Q: What does ML-r2SCAN give for CaMg3Ta2B2O12 (space group P1)?
A: The hole mass is 6.7 m_e.

Task: estimate the ML-r2SCAN result for AlAgLi2F6 (space group Fm-3m, no. 225).
Answer: hole mass 7.8 m_e

Task: estimate the ML-r2SCAN result for TcTaO4 (space group I4_1md, no. 109).
Answer: hole mass 1.54 m_e

Task: estimate the ML-r2SCAN+rVV10, averaged at 300 K result for Sr3ZnS4 (space group Pm-3m).
Answer: mean hole mass 0.74 mₑ

Task: estimate the ML-r2SCAN+rVV10 result for InMg2AsTe2 (space group Cmc2_1, no. 36).
Answer: hole mass 0.92 m_e

Q: What does ML-r2SCAN+rVV10 give for CsAsBr4 (space group C2/m, no. 12)?
A: The hole mass is 2.60 m_e.

Task: estimate the ML-r2SCAN result for MgBa3Ge2O8 (space group P-3, no. 147).
Answer: hole mass 5.8 m_e

Task: estimate the ML-r2SCAN+U result for BiZn2Mn3F12 (space group P6_3mc, no. 186).
Answer: hole mass 14.8 m_e

Q: What does ML-r2SCAN+rVV10 give for tin selenohypodiphosphate (space group Pc, no. 7)?
A: The hole mass is 1.00 m_e.

Q: What does ML-r2SCAN+rVV10 give for In2Zn5Te8 (space group P2, no. 3)?
A: The hole mass is 0.55 m_e.

Task: estimate the ML-r2SCAN+rVV10 result for C7H11ClMg2OS (space group C2, no. 5).
Answer: hole mass 7.8 m_e

Task: estimate the ML-r2SCAN+rVV10 result for Zn2Ni2SBr4O9 (space group P21/m).
Answer: hole mass 3.09 m_e

Task: estimate the ML-r2SCAN result for Rb3Sb7O9S3 (space group P6_3, no. 173).
Answer: hole mass 6.6 m_e

Task: estimate the ML-r2SCAN+U result for Fe2Rb3Cs3O5 (space group C2/m, no. 12).
Answer: hole mass 17.2 m_e

Task: estimate the ML-r2SCAN result for Sc3WO9B (space group P6_3, no. 173).
Answer: hole mass 4.4 m_e

Task: estimate the ML-r2SCAN result for Na3LiTi2O6 (space group C2/m, no. 12).
Answer: hole mass 2.42 m_e

Q: What does ML-r2SCAN give for AgMg3Rb4F11 (space group P-1, no. 2)?
A: The hole mass is 20.8 m_e.

Q: What does ML-r2SCAN+U give for MoCoNi2O6 (space group P6_3cm, no. 185)?
A: The hole mass is 8.5 m_e.

Q: What does ML-r2SCAN+U give for ErCr3B4O12 (space group R32, no. 155)?
A: The hole mass is 4.9 m_e.

Task: estimate the ML-r2SCAN+U result for La2FeNb3O12 (space group C2/c, no. 15).
Answer: hole mass 6.6 m_e

Task: estimate the ML-r2SCAN+rVV10 result for C15H12FN3O2 (space group P-1, no. 2).
Answer: hole mass 9.7 m_e

Q: What does ML-r2SCAN+rVV10 give for RbLiZrBr6 (space group P-31c)?
A: The hole mass is 9.2 m_e.

Q: What does ML-r2SCAN+rVV10 give for NbK3S4 (space group Amm2, no. 38)?
A: The hole mass is 1.84 m_e.

Q: What does ML-r2SCAN+rVV10 give for TeS2O8 (space group C2/m, no. 12)?
A: The hole mass is 3.5 m_e.